compound & functional & remark & predicted Tauc gap [eV] \\
\hline
melt-quenched amorphous In15Se65Te20 & ML-r²SCAN with HSE06's shift & a learned potential made the glass; this method failed a lab check & 0.95 \\
melt-quenched amorphous 59.1ZrO2-33.3HfO2-7.5Nb2O5 (mol%) & ML-r²SCAN with HSE06's shift & a learned potential made the glass; this method failed a lab check & 4.51 \\
melt-quenched amorphous Si0.79B0.21O1.756N0.092 & ML-r²SCAN with HSE06's shift & a learned potential made the glass; this method failed a lab check & 7.19 \\
melt-quenched amorphous 57.4SiO2-36.2WO3-6.4Al2O3 (mol%) & ML-r²SCAN with HSE06's shift & a learned potential made the glass; this method failed a lab check & 4.46 \\
melt-quenched amorphous P17Te42S41 & ML-r²SCAN with HSE06's shift & a learned potential made the glass; this method failed a lab check & 0.87 \\
melt-quenched amorphous 85Al2O3-15P2O5 (mol%) & ML-r²SCAN with HSE06's shift & a learned potential made the glass; this method failed a lab check & 6.01 \\
amorphous Mo42Hf32P26 oxynitride with 43% N & ML-r²SCAN with HSE06's shift & a learned potential made the glass; this method failed a lab check & 3.17 \\
melt-quenched amorphous 68.9SiO2-11.1Al2O3-20HfO2 (mol%) & ML-r²SCAN with HSE06's shift & a learned potential made the glass; this method failed a lab check & 6.28 \\
melt-quenched amorphous B0.52Si0.48O0.387N0.902 & ML-r²SCAN with HSE06's shift & a learned potential made the glass; this method failed a lab check & 4.51 \\
amorphous Ge21Sb13Se66 & ML-r²SCAN with HSE06's shift & a learned potential made the glass; this method failed a lab check & 1.68 \\
melt-quenched amorphous 60SiO2-34.7ZrO2-5.3Nb2O5 (mol%) & ML-r²SCAN with HSE06's shift & a learned potential made the glass; this method failed a lab check & 4.93 \\
amorphous Al40Hf31Si29 oxynitride with 50% N & ML-r²SCAN with HSE06's shift & a learned potential made the glass; this method failed a lab check & 4.03 \\
melt-quenched amorphous 63.9ZrO2-25.9Al2O3-10.2La2O3 (mol%) & ML-r²SCAN with HSE06's shift & a learned potential made the glass; this method failed a lab check & 5.39 \\
amorphous Al52Ta48 oxide & ML-r²SCAN with HSE06's shift & a learned potential made the glass; this method failed a lab check & 4.89 \\
melt-quenched amorphous 66.3SiO2-9.5P2O5-8.9Y2O3-15.4CaO (mol%) & ML-r²SCAN with HSE06's shift & a learned potential made the glass; this method failed a lab check & 6.87 \\
melt-quenched amorphous Sb39Ge25Se36 & ML-r²SCAN with HSE06's shift & a learned potential made the glass; this method failed a lab check & 0.47 \\
melt-quenched amorphous Si0.83Ca0.17O0.612N0.812 & ML-r²SCAN with HSE06's shift & a learned potential made the glass; this method failed a lab check & 5.00 \\
amorphous Nb53Ti47 oxide & ML-r²SCAN with HSE06's shift & a learned potential made the glass; this method failed a lab check & 4.08 \\
melt-quenched amorphous 48La2O3-36Ta2O5-14Al2O3-2Y2O3 (mol%) & ML-r²SCAN with HSE06's shift & a learned potential made the glass; this method failed a lab check & 5.17 \\
amorphous Hf38Si36Y26 oxynitride with 47% N & ML-r²SCAN with HSE06's shift & a learned potential made the glass; this method failed a lab check & 3.81 \\
amorphous Ge11Te48Se41 & ML-r²SCAN with HSE06's shift & a learned potential made the glass; this method failed a lab check & 0.84 \\
melt-quenched amorphous 44ZrO2-36SiO2-10HfO2-10TiO2 (mol%) & ML-r²SCAN with HSE06's shift & a learned potential made the glass; this method failed a lab check & 4.65 \\
melt-quenched amorphous Pd12Sb14Te74 & ML-r²SCAN with HSE06's shift & a learned potential made the glass; this method failed a lab check & 0.63 \\
amorphous As46Sb16S17Se21 & ML-r²SCAN with HSE06's shift & a learned potential made the glass; this method failed a lab check & 1.15 \\